Calculated results with some random noise added

Strontium on the hafnium site complexed with tantalum on the hafnium site in baddeleyite-type hafnium oxide was studied in approximate DFT-HSE06, where its transition level above valence band (0/-1) equals 0.94 eV.

Within approximate DFT-HSE06, hafnium on the aluminum site complexed with magnesium on the aluminum site in alpha-alumina is found to have a transition level above valence band (+1/0) of 0.07 eV.

Nitrogen on the oxygen site complexed with niobium on the zirconium site in monoclinic zirconia [P2₁/c, monoclinic] was studied in approximate DFT-HSE06 (remark: N_O–Nb_Zr(+6) may not be converged; N_O–Nb_Zr(+5) may not be converged), where its transition level below conduction band (+6/+5) equals 5.09 eV.